Estimated by a model fitted to DFT

* zircon-type HfSiO4 [I41/amd], diffusion of interstitial Nb, charge state +3: ML-predicted hybrid DFT (HSE06) migration barrier 0.66 eV
* Y2O3 [Ia-3], Lu migration by the interstitial mechanism, bixbyite, charge +3: estimated DFT (r2SCAN) migration barrier 1.91 eV
* ZnSe, diffusion of the As_{Se}-v_{Se} complex, charge state 0: surrogate hybrid DFT (HSE06) migration barrier 1.97 eV
* rutile GeO2 [P42/mnm], diffusion of interstitial Ca, charge state +2: estimated DFT (r2SCAN) migration barrier 0.43 eV
* GaN, diffusion of interstitial Si, charge state 0: ML-estimated hybrid DFT (HSE06) migration barrier 1.23 eV
* diamond-cubic C [Fd-3m], diffusion of the Mo_{C}-v_{C} complex, charge state -2: ML-predicted DFT (r2SCAN) migration barrier 7.66 eV
* Si, diffusion of interstitial Co, charge state +2: ML-predicted DFT (r2SCAN) migration barrier 0.6 eV
* bulk 2H-WSe2 [P63/mmc], diffusion of interstitial Te, charge state +2: ML-DFT (r2SCAN) migration barrier 1.35 eV
* 3C-SiC [F-43m], diffusion of interstitial I, charge state -1: estimated hybrid DFT (HSE06) migration barrier 2.16 eV
* α-quartz SiO2 [P3221], diffusion of interstitial Re, charge state +3: ML-predicted DFT (r2SCAN) migration barrier 1.29 eV
* tetragonal SnO [P4/nmm], diffusion of interstitial Br, charge state +1: ML-estimated DFT (r2SCAN) migration barrier 0.79 eV
* rutile SnO2 [P42/mnm], diffusion of interstitial Mo, charge state +1: ML-DFT (r2SCAN) migration barrier 0.96 eV
* CdTe, diffusion of interstitial Ta, charge state +3: ML-DFT (r2SCAN) migration barrier 1.25 eV
* WC-type TaN [P-6m2], diffusion of the Cu_{N}-v_{N} complex: estimated DFT (r2SCAN) migration barrier 4.63 eV
* AlAs [F-43m], Co migration by the interstitial mechanism, zinc-blende, charge +2: ML-estimated hybrid DFT (HSE06) migration barrier 0.75 eV
* ordered zincblende SiGe [F-43m], diffusion of interstitial vanadium, charge state 0: ML-predicted DFT (r2SCAN) migration barrier 1.44 eV